Source of all values: a machine-learned model estimating the named method's output, not calculations or measurements. Some random noise has been added.

The ML-estimated r2SCAN prediction for the minimum segregation energy (interface minus semiconductor interior, at the most favourable site) of an interstitial Mn atom where Zr2Si meets SiGe(110) (remark: an idealized interface) is -2.05 eV.
In ML-estimated r2SCAN, the solute segregation energy (energy with the dopant at its preferred interface site less that with it in the semiconductor) associated with an extra Ta atom between lattice sites sitting between the V3Pt film and the Ge(111) surface (remark: an idealized interface) is -2.2 eV.
Going by ML-estimated r2SCAN, the segregation energy per atom (most stable interface position minus a position inside the semiconductor) for an interface between CaGe and Ge(110) containing the Te_Ge substitutional defect (remark: an idealized interface) should be about -1.6 eV.
For a system consisting of substitutional Bi located at the Si(110)/Nb3Rh (relaxed from COD 1538197) boundary (remark: an idealized interface), the ML-estimated r2SCAN interface segregation energy is -1.47 eV.
For reference, the ML-estimated r2SCAN segregation energy (negative when the best interface site is more stable than a site inside the semiconductor) for In on the Ge sublattice at the boundary between Ge(111) and a film of PtPb4 (remark: an idealized interface) is about -0.5 eV.
If ML-estimated r2SCAN is used for the Yb3Ge5/Si(111) heterointerface hosting the vanadium interstitial (remark: an idealized interface), the resulting segregation energy (energy change on moving the dopant from inside the semiconductor to its most stable interface site) is about -0.7 eV.
The interface segregation energy (referenced to the dopant inside the semiconductor, negative if the best interface site attracts it) for Sc at an interstitial site located at the Si3Ge(001)/amorphous Al2O3 boundary (remark: an idealized interface; a learned potential made the glass), according to ML-estimated r2SCAN, is about -4.7 eV.
[ML-estimated r2SCAN] The best-site segregation energy for Al at an interstitial site located at the Si(001)/RhSi boundary (remark: an idealized interface) is -3.32 eV.
The ML-estimated r2SCAN prediction for the dopant segregation energy of Cl at an interstitial site at the plane of contact between Mo2C and SiGe(001) (remark: an idealized interface) is -2.8 eV.
